formula, method, remark, density [g/cm³]
Si₀.₅₆Te₀.₄₄O₂ glass, ML-r2SCAN+rVV10, a learned potential made the glass, 3.89
Te₀.₅₉W₀.₁₅Si₀.₁₄Sn₀.₁₂O₂.₁₅ glass, ML-r2SCAN+rVV10, a learned potential made the glass, 5.44
Si₀.₇₁Zr₀.₁₅Al₀.₁₄O₁.₉₃ glass, ML-r2SCAN+rVV10, a learned potential made the glass, 2.69
Ge₀.₁As₀.₀₃Sb₀.₀₇Te₀.₈ glass, ML-r2SCAN+rVV10, a learned potential made the glass, 5.62
a-Nb14Hf11.5Ti5.6O69, ML-r2SCAN+rVV10, a learned potential made the glass, 6.00
Fe₀.₄₉Hf₀.₃₉Ga₀.₀₅S₀.₀₇ glass, ML-r2SCAN+rVV10, a learned potential made the glass, 10.99
glassy Mo₀.₇₂Ti₀.₁₇Si₀.₁₁, ML-r2SCAN, a learned potential made the glass, 8.45
In₀.₅₂Sn₀.₂₄Zn₀.₁₈Hf₀.₀₆O₁.₅₆ glass, ML-r2SCAN+rVV10, a learned potential made the glass, 6.84
Hf₀.₅₈As₀.₁₆Te₀.₂₆ glass, ML-r2SCAN+rVV10, a learned potential made the glass, 10.85
amorphous Ge44In18Te38, ML-r2SCAN+rVV10, a learned potential made the glass, 5.70
amorphous Al43Lu29Si28 oxynitride with 50% N, ML-r2SCAN+rVV10, a learned potential made the glass, 5.20
Ta₀.₁₉Ge₀.₀₈Te₀.₇₃ glass, ML-r2SCAN+rVV10, a learned potential made the glass, 6.38
amorphous Zr44La38Pd10Si8 oxide, ML-r2SCAN+rVV10, a learned potential made the glass, 5.68
In₀.₂₆Ge₀.₂₅Se₀.₄₉ glass, ML-r2SCAN+rVV10, a learned potential made the glass, 5.36
amorphous Sn48Ge27W25 oxide, ML-r2SCAN+rVV10, a learned potential made the glass, 5.72
amorphous Zn57Zr19In15Mo9 oxide, ML-r2SCAN+rVV10, a learned potential made the glass, 5.89
amorphous Sb21Ge4S75, ML-r2SCAN+rVV10, a learned potential made the glass, 3.21
amorphous W55B45 oxide, ML-r2SCAN+rVV10, a learned potential made the glass, 4.38
Zn₀.₄₃Hf₀.₃₆Zr₀.₂₁O₁.₅₇ glass, ML-r2SCAN+rVV10, a learned potential made the glass, 7.23
amorphous Si52Ba20B16Ge12 oxide, ML-r2SCAN+rVV10, a learned potential made the glass, 3.24
Al₀.₄₃Hf₀.₃₅Y₀.₁₇Sc₀.₀₅O₁.₆₈ glass, ML-r2SCAN+rVV10, a learned potential made the glass, 6.13
amorphous Hf43Al31In21Ga5 oxide, ML-r2SCAN+rVV10, a learned potential made the glass, 7.09
"hafnium silicon oxynitride glass (Si/(Hf+Si) = 0.1, N/(N+O) = 0.5)", ML-r2SCAN+rVV10, a learned potential made the glass, 9.51
glassy Ta₀.₈₁Fe₀.₁₅Pt₀.₀₄, ML-r2SCAN, a learned potential made the glass, 15.59
amorphous As24Sn51Ta25, ML-r2SCAN+rVV10, a learned potential made the glass, 8.40
Ta₀.₁₆Se₀.₈₄ glass, ML-r2SCAN+rVV10, a learned potential made the glass, 5.13
Al₀.₄₇Hf₀.₄Ti₀.₁₃O₁.₇₇ glass, ML-r2SCAN+rVV10, a learned potential made the glass, 6.24
amorphous Zn54Ga46 oxide, ML-r2SCAN+rVV10, a learned potential made the glass, 5.31
glassy Ti₀.₅₆Al₀.₃₆B₀.₀₈, ML-r2SCAN, a learned potential made the glass, 3.91
amorphous Ta70Nb22Bi8 oxide, ML-r2SCAN+rVV10, a learned potential made the glass, 6.84
La₀.₅₁Si₀.₃₂Nb₀.₁₇O₁.₈₃ glass, ML-r2SCAN+rVV10, a learned potential made the glass, 5.04
amorphous Sn69Mo19Al12 oxide, ML-r2SCAN+rVV10, a learned potential made the glass, 6.07